Surrogate-model predictions

With estimated r2SCAN+rVV10, we obtain for C2/m TaAs2(20-1) on Fm-3m ScSe(100) a work of separation of 1.73 J/m².